Estimates from a network trained on simulations (not calculations):

Task: estimate the ML-r2SCAN result for the (Ge_Al + Al_Ge) defect complex in ScAl3SiGe2 [P-1] (charge: 0).
Answer: energy cost of swapping two nearby atoms 0.92 eV

Task: estimate the ML-r2SCAN+rVV10 result for the (Ge_Ba + Ba_Ge) defect complex in Ba2GeSe4 [Ama2] (charge: 0).
Answer: energy cost of swapping two nearby atoms 3.11 eV

Task: estimate the ML-r2SCAN result for the (S_Sn + Sn_S) defect complex in SnS [P4/nmm] (charge: 0).
Answer: energy cost of swapping two nearby atoms 3.11 eV

Task: estimate the ML-r2SCAN result for the (Si_Hf + Hf_Si) defect complex in Hf3SiO8 [P-43m] (charge: 0).
Answer: energy cost of swapping two nearby atoms 4.08 eV

Q: What does ML-r2SCAN give for S and H on each other's sites in C2H5N3S2 [P21] (charge: 0)?
A: The energy cost of swapping two nearby atoms is 1.63 eV.

Task: estimate the ML-r2SCAN+rVV10 result for the (As_S + S_As) defect complex in As2S3 [C2/m] (charge: 0).
Answer: energy cost of swapping two nearby atoms 1.76 eV

Task: estimate the ML-r2SCAN result for the (Al_Ta + Ta_Al) defect complex in Ta5Al3 [Pbam] (charge: 0).
Answer: energy cost of swapping two nearby atoms 0.91 eV

Task: estimate the ML-r2SCAN result for B and Ca on each other's sites in Zr8CaB2 [C2/m] (charge: 0).
Answer: energy cost of swapping two nearby atoms 2.78 eV

Q: What does ML-r2SCAN give for the (B_Mn + Mn_B) defect complex in Mn2Fe3B2 [C2/c] (charge: 0)?
A: The energy cost of swapping two nearby atoms is 2.71 eV.

Q: What does ML-r2SCAN give for Si and Cu on each other's sites in CuSi [Pm-3m] (charge: 0)?
A: The energy cost of swapping two nearby atoms is 0.79 eV.

Task: estimate the ML-r2SCAN result for Ba and Ge on each other's sites in BaGeAs2 [I-42d] (charge: 0).
Answer: energy cost of swapping two nearby atoms 3.87 eV

Task: estimate the ML-r2SCAN result for the (Ca_Zn + Zn_Ca) defect complex in CaZn2S3 [Fdd2] (charge: 0).
Answer: energy cost of swapping two nearby atoms 1.03 eV

Task: estimate the ML-r2SCAN+U result for the interchange of one Ta atom and one V atom in Ta2VO6 [P42/mnm] (charge: 0).
Answer: energy cost of swapping two nearby atoms 0.87 eV

Q: What does ML-r2SCAN+rVV10 give for the (In_Mn + Mn_In) defect complex in LiMn2InTe4 [I-42m] (charge: 0)?
A: The energy cost of swapping two nearby atoms is 0.29 eV.

Task: estimate the ML-r2SCAN+rVV10 result for the (Sn_Zr + Zr_Sn) defect complex in ZrSnS3 [Pnma] (charge: 0).
Answer: energy cost of swapping two nearby atoms 2.10 eV

Task: estimate the ML-r2SCAN result for the (Nb_Ge + Ge_Nb) defect complex in Nb12GaGe3 [Fm-3] (charge: 0).
Answer: energy cost of swapping two nearby atoms 0.26 eV